compound; functional; remark; predicted Tauc gap [eV]
amorphous Ge6Te82Sb12; ML-r2SCAN with HSE06's shift; "a learned potential made the glass; this method failed a lab check"; 0.48
amorphous 85SnO2–15GeO2 (mol%); ML-r2SCAN with HSE06's shift; "a learned potential made the glass; this method failed a lab check"; 2.30
amorphous 30.3Al2O3–56.6ZrO2–7.6Ga2O3–5.5HfO2 (mol%); ML-r2SCAN with HSE06's shift; "a learned potential made the glass; this method failed a lab check"; 5.38
amorphous Al0.77B0.23O1.225N0.183; ML-r2SCAN with HSE06's shift; "a learned potential made the glass; this method failed a lab check"; 5.56
non-crystalline Si₃₀.₄La₄.₅O₅₉.₈N₅.₂; ML-r2SCAN with HSE06's shift; "a learned potential made the glass; this method failed a lab check"; 6.05
amorphous Te17Se61Ge22; ML-r2SCAN with HSE06's shift; "a learned potential made the glass; this method failed a lab check"; 1.37
amorphous 94.3HfO2–3.6Sc2O3–2.1SiO2 (mol%); ML-r2SCAN with HSE06's shift; "a learned potential made the glass; this method failed a lab check"; 5.49
amorphous 67.5SiO2–23.8Y2O3–8.6Al2O3 (mol%); ML-r2SCAN with HSE06's shift; "a learned potential made the glass; this method failed a lab check"; 6.41
amorphous Ta0.73Nb0.23Ge0.04O1.961N0.346; ML-r2SCAN with HSE06's shift; "a learned potential made the glass; this method failed a lab check"; 3.74
amorphous N62Si26Zr12 oxide; ML-r2SCAN with HSE06's shift; "a learned potential made the glass; this method failed a lab check"; 4.52
amorphous Si oxynitride with 17% N; ML-r2SCAN with HSE06's shift; "a learned potential made the glass; this method failed a lab check"; 5.99
amorphous Ta73Ti19Sc8 oxide; ML-r2SCAN with HSE06's shift; "a learned potential made the glass; this method failed a lab check"; 4.44
amorphous Sb45Ge7Te48; ML-r2SCAN with HSE06's shift; "a learned potential made the glass; this method failed a lab check"; 0.49
amorphous Zr0.81Al0.13Sc0.06O0.201N1.136; ML-r2SCAN with HSE06's shift; "a learned potential made the glass; this method failed a lab check"; 2.73
amorphous 80.2HfO2–7.8Y2O3–7.2Al2O3–4.8La2O3 (mol%); ML-r2SCAN with HSE06's shift; "a learned potential made the glass; this method failed a lab check"; 5.57
amorphous Si0.72Al0.22Y0.06O0.798N0.708; ML-r2SCAN with HSE06's shift; "a learned potential made the glass; this method failed a lab check"; 4.99
amorphous 87Ta2O5–13Nb2O5 (mol%); ML-r2SCAN with HSE06's shift; "a learned potential made the glass; this method failed a lab check"; 4.50
amorphous Al36Zr24Pt21La19 oxide; ML-r2SCAN with HSE06's shift; "a learned potential made the glass; this method failed a lab check"; 4.39
amorphous 75HfO2–25P2O5 (mol%); ML-r2SCAN with HSE06's shift; "a learned potential made the glass; this method failed a lab check"; 6.04
amorphous Cu52Ta23Al22Si3 oxide; ML-r2SCAN with HSE06's shift; "a learned potential made the glass; this method failed a lab check"; 4.11
amorphous Te36Ge26Ag38; ML-r2SCAN with HSE06's shift; "a learned potential made the glass; this method failed a lab check"; 0.45
amorphous La84Ti16 oxide; ML-r2SCAN with HSE06's shift; "a learned potential made the glass; this method failed a lab check"; 4.68
amorphous 39TiO2–38GeO2–23HfO2 (mol%); ML-r2SCAN with HSE06's shift; "a learned potential made the glass; this method failed a lab check"; 4.40
amorphous Si73Mg20Co7 oxide; ML-r2SCAN with HSE06's shift; "a learned potential made the glass; this method failed a lab check"; 5.17
amorphous Ge35Ga48Te17; ML-r2SCAN with HSE06's shift; "a learned potential made the glass; this method failed a lab check"; 0.60
amorphous Hf0.37Si0.3Al0.18La0.15O1.312N0.349; ML-r2SCAN with HSE06's shift; "a learned potential made the glass; this method failed a lab check"; 4.49
amorphous Nb41Y21W20Ti18 oxide; ML-r2SCAN with HSE06's shift; "a learned potential made the glass; this method failed a lab check"; 4.17
amorphous Hf66Lu23Al11 oxynitride with 50% N; ML-r2SCAN with HSE06's shift; "a learned potential made the glass; this method failed a lab check"; 3.33
amorphous Si12S88; ML-r2SCAN with HSE06's shift; "a learned potential made the glass; this method failed a lab check"; 2.56
amorphous 58.6ZrO2–23.2HfO2–10.5Y2O3–7.7SiO2 (mol%); ML-r2SCAN with HSE06's shift; "a learned potential made the glass; this method failed a lab check"; 5.26
amorphous Si0.57Al0.29Ti0.14O0.49N0.91; ML-r2SCAN with HSE06's shift; "a learned potential made the glass; this method failed a lab check"; 3.46
amorphous 51ZrO2–28TiO2–21HfO2 (mol%); ML-r2SCAN with HSE06's shift; "a learned potential made the glass; this method failed a lab check"; 4.36